Estimates, from a fitted model

Each compound, then its ML-estimated compression modulus [GPa]
tetragonal IOTb (P4/nmm): 40.1
Al4P5: 83
Fe0.26Pd0.74: 185
Co0.98Pt0.02Fe: 191
AuPt5: 262
C12Yb: 157
Ti0.3Er1.7Si4N6C: 172
Br8K3LiRu: 14.5
Ca2Ga8Ge7: 62
YbCo5: 127
CaZn2Ir2Se2O11: 70
CrReNi: 266
Au7Br16: 13.6
Ca3N1.078S0.022: 35.6
BO3: 15.2
Nd2Ti2S7 (Fd-3m): 84